Estimates, from a fitted model

Columns: ML-estimated average volume per atom [Å³]; ML-estimated formation enthalpy per atom [eV/atom]
Li4UMn8O20 (lithium uranium manganese oxide) 10.14 -2.21
UAgH5NF5 10.55 -1.85
PuGe2Pd2 18.31 -0.73
Na8Pa2CoF20 (sodium protactinium cobalt fluoride) 13.13 -3.36
Th2CoO10 (thorium cobalt oxide) 14.94 -2.22
U4Se6Si23 18.54 -0.48
Li2U2Te25B11 26.1 -0.23
intermetallic Th1.8Ni0.2Au 26.4 -0.56
PPuSY 22.4 -1.96
intermetallic Th3In2 30.3 -0.40
RbUTe2O7 (P4/mbm, tetragonal) 17.33 -2.07
BaThSi2NiO8 13.05 -3.14
Np0.25Th0.75Be13 10.05 -0.13
UV3O2F17 14.93 -2.88
UZn10As6O28 13.10 -1.81
CsRb2ThF7 (cesium rubidium thorium fluoride) (P4/mbm, tetragonal) 20.9 -3.64
Na2U2MoO10 (sodium uranium molybdenum oxide) 15.05 -2.76
Ba2PuReO6 (barium plutonium rhenium oxide) 14.99 -2.86
U2ZnH6N4O4 11.11 -1.30
Th4Ti13GaN2 (thorium titanium gallium nitride) 18.67 -0.50
intermetallic UInPt 21.9 -0.70
intermetallic KTh2 (P63/mmc, hexagonal) 39.1 0.11
intermetallic ThIn2 27.0 -0.42
Cs3ZnPoH7 22.6 -0.36
intermetallic Th3.88Zr0.12CdIr 27.6 -0.48
UTe6S6F30 (C2/m, monoclinic) 18.21 -1.85
intermetallic Mg4Np 24.6 -0.03
Pr3Np3Al11 21.4 -0.48
ThTl2PbO4 19.13 -1.99
K4ThO4 20.7 -2.37
BaNpB5O12F 12.41 -2.91